Values estimated by a neural network for materials that may not exist (not calculations).

- Cu4 Ga4 Ir3 Zn16 (I4mm): ML-r²SCAN estimated band gap 0.00 eV
- Mg2Co3Ge (P63/mmc): ML-r²SCAN estimated band gap 0.00 eV